Formula & Symmetry & Case & Theory & Remark & Result \\
\hline
Mg2Au on AlAs(001) & - & - & ML-r²SCAN with HSE06 band edges & this method failed a lab check & barrier height Φ$_{Bn}$ 0.81 eV \\
Th$_3$RuTe$_2$ & P4/mmm & - & ML-DFT-r2SCAN & - & ρ(300 K) 57 uOhm cm \\
TaW$_3$Ru$_8$ & Cmmm & - & ML-DFT-r2SCAN & - & formation energy from the elements -0.07 eV atom⁻¹ \\
In$_{0.25}$Al$_{0.3125}$Ga$_{0.4375}$As$_{0.6875}$Sb$_{0.3125}$/In$_{0.75}$Ga$_{0.25}$As$_{0.3125}$P$_{0.6875}$ heterostructure, strained to Zn$_{0.625}$Cd$_{0.375}$Se (001) & - & - & ML-HSE06 + spin-orbit coupling & this method failed a lab check & valence-band offset (first layer minus the second layer) 0.53 eV \\
GaIrSe$_3$ & P2$_1$/m & absolute temperature 300 K & ML-r²SCAN+rVV10 & - & monoisotopic lattice thermal conductivity 11.2 W m-1 K-1 \\
Ti$_{10}$MnZnCo$_3$Ir$_5$(111) slab & Cmmm & - & ML-DFT-r2SCAN & - & work function 3.83 eV \\
ZnO(000$\bar{1}$) with a ZrAs overlayer & - & - & ML-r²SCAN with HSE06 band edges & this method failed a lab check & barrier height Φ$_{Bn}$ 0.06 eV \\
Mg$_{67}$Zr$_{33}$ glass & - & - & ML-DFT-r2SCAN & a learned potential made the glass & E$_{form}$ 0.13 eV atom⁻¹ \\
VW on amorphous ZrO2 & - & - & ML-DFT-r2SCAN & a learned potential made the glass & unrelaxed W$_{sep}$ 3.54 J/m² \\
Lu$_6$Zr$_{21}$C$_{26}$ & I4mm & - & ML-DFT-r2SCAN & - & plasma frequency ω$_p$ 2.75 eV \\
K$_4$Zn$_3$HgF$_{13}$ & C2/m & - & ML-DFT-r2SCAN & - & estimated energy gap 0.00 eV \\
wolframite-type NaScW$_2$O$_8$(100) slab & - & - & ML-DFT-r2SCAN & - & VBM depth below vacuum 6.15 eV \\